Machine-learning estimates, not calculations

## 4H-SiC (space group P63mc), Cl on C's site next to interstitial Li
estimated hybrid DFT (HSE06) results
association energy (positive if bound) for Cl_C••• + Li_i• -> (Cl_C–Li_i)••••: -1.07 eV

## ZB GaAs, As antisite on the Ga site complexed with Ga-site Sc (AsGa–ScGa)
ML-hybrid DFT (HSE06) results
remark: shallow levels aren't counted
ε(2+/+) − E_v: 0.47 eV

## HfO2 (space group Pca21), Fe on Hf's site next to Y on Hf's site
ML-estimated hybrid DFT (HSE06) results
remark: shallow levels aren't counted
ε(0/−) − E_v: 1.08 eV

## diamond (C), substitutional In complexed with a C vacancy (InC–VC)
ML-estimated hybrid DFT (HSE06) results
association energy (positive if bound) for neutral defects: 9.72 eV

## cubic Sc2O3 (space group Ia-3), N on O's site next to interstitial Ni
ML-predicted hybrid DFT (HSE06) results
remark: shallow levels aren't counted
ε(5+/4+) − E_v: 0.79 eV

## zinc-blende Si0.5Ge0.5 (space group F-43m), Si-site S complexed with the N interstitial (S_Si–N_i), ordered alloy
surrogate hybrid DFT (HSE06) results
association energy (positive if bound) for neutral defects: 1.16 eV

## monoclinic Ga2O3, Ga-site C complexed with Ga-site Ni (CGa–NiGa)
ML-estimated hybrid DFT (HSE06) results
association energy (positive if bound) for neutral defects: 3.32 eV

## fluorite CaF2, Ca-site Hf complexed with Ca-site Sc (HfCa–ScCa)
surrogate hybrid DFT (HSE06) results
association energy (positive if bound) for Hf_Ca× + Sc_Ca× -> (Hf_Ca–Sc_Ca)×: 0.59 eV